A fitted model's guesses for possibly hypothetical materials (not calculations).

ordered RhGe0.5Si0.5 (space group #38) by ML-r²SCAN -> atomisation energy per atom 5.54 eV atom⁻¹
Sc6Zn3Sn4Te2 (space group #16) by ML-r²SCAN -> width of the hyperbolic frequency range 0.000 eV
Fe(110) on Al-ended AlB2(0001) (aluminium diboride structure) by ML-r2SCAN+rVV10 (remark: this method failed a lab check) -> work of adhesion W_ad (at most 2γ_metal) 4.04 J/m²
MgNaTe (space group #12) by ML-r2SCAN+rVV10 shifted to the HSE06 gap -> estimated energy difference ΔE (absorption onset minus band gap) 0.306 eV
cadmium metaphosphate (CdP2O6) (space group #162) by ML-r²SCAN -> clamped-ion polarisability 9.4 Å³ per formula unit
BaCoSi3 (space group #107) by ML-r²SCAN -> elastic tensor component C12 51 GPa
MgNbN2 (space group #141) by ML-r²SCAN -> elastic tensor component C11 492 GPa
Cs3ScI6 (space group #5) by ML-r2SCAN+rVV10 shifted to the HSE06 gap -> absorption threshold for vertical transitions at α = 10 μm⁻¹ 3.95 eV
CdZr4(VO4)6 (space group R-3) by ML-r²SCAN -> frequency of the uppermost LO branch as q → 0 1027 cm^-1
Zn4Ta2O9 (space group #11) by ML-r²SCAN -> non-SOC r2SCAN band gap 3.40 eV
Li2B2O4(OZn)4 (space group #12), calculated at 300 K by ML-r2SCAN+rVV10 -> volumetric heat capacity at constant volume 2.70 MJ/(m³ K)
PbNb2O6 (space group C2/c) by ML-r²SCAN -> Fröhlich α (holes) 3.18
C4H8N2OP (space group #14) by ML-r2SCAN+rVV10 -> estimated smallest direct gap 3.44 eV
K3YBi2O6 (space group #12) by ML-r2SCAN+rVV10 shifted to the HSE06 gap -> limiting efficiency of a 0.5-micrometre-thick solar cell based on the direct absorption spectrum 0.7 %
Sr2In4Ga3Ge (space group P-4m2) by ML-r²SCAN -> atomisation energy per atom 2.93 eV atom⁻¹
Mg3CaO4 (space group #221), calculated at 300 K by ML-r²SCAN -> percentage of κ_lat carried by phonon coherences 4.6
Nd6Al9Cr14Ge14 (space group Cmce) by ML-r²SCAN -> B 84 GPa
Ra2CoF6 (space group #139) by ML-r2SCAN+U and HSE06 -> phonon contribution to the static permittivity 8.0
MnNi2CdSn (space group #156) by ML-r²SCAN -> interband part of Im ε(ω) at a photon energy of 3 eV 11.6
CuGa3As2Se2 (space group #115) by ML-r2SCAN+rVV10 -> vibrational contribution to the free energy at 50 K 30.8 meV atom⁻¹
SrCaInSn (space group F-43m) by ML-r²SCAN -> volume-normalised absorption cross-section of a small spherical particle in water over 700–1350 nm 5.58 μm²/μm³
NiSc2S4 (space group #74) by ML-r2SCAN and PBEsol+U -> frequency ω of the strongest infrared-active mode 255 cm^-1
P63/mmc Ti3SiC2(0001) on P63/m Si3N4(10-10) by ML-r2SCAN+rVV10 -> interfacial dipole energy -0.17 eV
Ag12Au17 (space group #217) by ML-r²SCAN -> interband part of Im ε(ω) at a photon energy of 1.25 eV 11.7
film of tetragonal Cu2HgSiTe4(001) on tetragonal SnF4(001) by ML-r2SCAN+rVV10 -> closest atomic contact across the interface 2.26 angstrom
BaGa2Te4 (space group #125) by ML-r2SCAN+rVV10 -> atomization energy per atom with SOC 3.36 eV atom⁻¹
ScVInRhF9 (space group P4/mbm) by ML-r2SCAN+U and HSE06 -> frequency of the highest polar LO mode 619 cm^-1
CeGa2Al2 (space group #139) by ML-r²SCAN -> spin-orbit-corrected formation energy per atom -0.52 eV atom⁻¹
Ca3VCl8 (space group #166) by ML-r2SCAN+U+rVV10 -> electron m* (∥ c) 3.0 m₀
Rb3H6SeO6Cl3 (space group #167) by ML-r2SCAN shifted to the HSE06 gap -> long-wavelength Δn 0.036
Ba3Hf3Si8Ag6O28 (space group #15), calculated at 300 K by ML-r²SCAN -> frequency below which phonons contribute 50% of κ_L 40.6 cm^-1
Sc2NiCu (space group #123) by ML-r²SCAN -> percentage of solar radiation absorbed by an opaque slab 40.2 %